At the ML-r2SCAN meta-GGA level, amorphous Si91Ti5Mg4 oxynitride with 28% N (remark: a learned potential made the glass) shows an energy of formation per atom of -2.31 eV per atom.
According to ML-r2SCAN+rVV10 with HSE06 band edges, single-layer ZrS<sub>3</sub>/Zn (0001) (remark: this method failed a lab check) has a Φ<sub>Bn</sub> of 0.09 eV.
According to ML-r2SCAN meta-GGA, Os<sub>3</sub>Co<sub>3</sub>Si<sub>2</sub> (R3m, #160) (remark: without LO-TO splitting) has a highest Γ-point phonon frequency of 355 cm^-1.
At the ML-r2SCAN meta-GGA level, TiSi on amorphous HfO2 (remark: a learned potential made the glass) shows an unrelaxed interfacial separation energy per unit area of 2.34 J m-2.
At the ML-r2SCAN meta-GGA level, a-Te<sub>73</sub>Zn<sub>27</sub> (remark: a learned potential made the glass) shows a static relative permittivity of 24.4.
According to ML-r2SCAN meta-GGA, AgGa2 (Fm-3m) has a ρ(300 K) of 11.3 uOhm cm.
At the ML model of a dielectric-dependent hybrid with spin–orbit coupling level, the BaTiO<sub>3</sub>–PbHfO<sub>3</sub> heterointerface, (001) orientation, at the in-plane lattice constant of PrScO<sub>3</sub> (remark: this method failed a lab check) shows a band offset VBM(BaTiO<sub>3</sub>) − VBM(PbHfO<sub>3</sub>) of -0.50 eV.
According to ML-r2SCAN, quasi-harmonic to first order, KNa4Ba4(AsO4)4F (P1) has a r2SCAN-calculated average linear thermal expansivity at T = 300 K of 18.7 10⁻⁶/K.